Estimates for ideal, clean interfaces

compound	functional	work of separation [J/m²]
MgB₂(101̄1) (P6/mmm) with a Cs(111) (Im3̄m) overlayer	estimated r2SCAN+rVV10	0.6